Estimated by a model fitted to DFT

Crystal  Theory  Remark  Interfacial work of separation [J/m^2]
cubic Co2MnSi(111)/orthorhombic Ag3PSe4(010)  ML-predicted r²SCAN+rVV10  this method failed a lab check: work of separation  2.19
orthorhombic ScGe2(001)/orthorhombic PdGe(011)  ML-predicted r²SCAN+rVV10  -  1.82